1. SrTlF₆ (R-3m, #166): ML-r2SCAN interband ε2 (3 eV) 0.28
2. Y₂Au₄Ga₃Al (P-4m2, #115): ML-r2SCAN interband ε2 (3 eV) 11
3. Co₁₅Ir₂Rh₃ (P4/mmm, #123): ML-r2SCAN interband ε2 (3 eV) 17
4. PdGe₂In (P6₃/m, #176): ML-r2SCAN interband ε2 (3 eV) 15
5. Y28Mg26Pd7Pt (Pm-3m): ML-r2SCAN interband ε2 (3 eV) 8
6. Ba₂InGa₂SnO₇ (P4mm, #99): ML-r2SCAN interband ε2 (3 eV) 0.8
7. Sr₂AgAl₇ (P-4m2, #115): ML-r2SCAN interband ε2 (3 eV) 18
8. DyRe₄Al₈ (I4/mmm, #139): ML-r2SCAN interband ε2 (3 eV) 11
9. Y₂MgIn₄ (P-4m2, #115): ML-r²SCAN+rVV10 interband ε2 (3 eV) 15
10. V7K (R-3m): ML-r2SCAN interband ε2 (3 eV) 18
11. Pd₁₅In₄Ga (P4/mmm, #123): ML-r2SCAN interband ε2 (3 eV) 10
12. Ga₄Sb (P-43m, #215): ML-r2SCAN interband ε2 (3 eV) 11
13. W₂Ti₃Au (I4, #79): ML-r2SCAN interband ε2 (3 eV) 18
14. Ca₃Cu₃Ga (C2/m, #12): ML-r2SCAN interband ε2 (3 eV) 5.3
15. Y₁₆Si₈SeS₇ (P2₁3, #198): ML-r2SCAN interband ε2 (3 eV) 9
16. Pt₉AuRh₂ (P4/mmm, #123): ML-r2SCAN interband ε2 (3 eV) 12
17. CaIn₂Co (Cmcm, #63): ML-r2SCAN interband ε2 (3 eV) 14
18. La₂PtZr₂ (C2/m, #12): ML-r2SCAN interband ε2 (3 eV) 11
19. La₄Al₂₈Zn₁₅Ga₅ (Imm2, #44): ML-r2SCAN interband ε2 (3 eV) 17
20. Ta2CoB2PdRh4 (C2/m): ML-r2SCAN interband ε2 (3 eV) 22
21. HfTi₆Al₅ (Immm, #71): ML-r2SCAN interband ε2 (3 eV) 14
22. ScY₄Rh₅ (P4/mmm, #123): ML-r2SCAN interband ε2 (3 eV) 8
23. Al7V11In14GaFe5 (P4/mmm): ML-r2SCAN interband ε2 (3 eV) 21
24. Pr₂InAl₄P₃ (P-4m2, #115): ML-r2SCAN interband ε2 (3 eV) 16